{"compound": "Zn₀.₄₆In₀.₂₄Sn₀.₂Si₀.₁O₁.₄₂ glass", "method": "ML-r2SCAN+rVV10", "remark": "a learned potential made the glass", "E_form [eV atom⁻¹]": -1.84}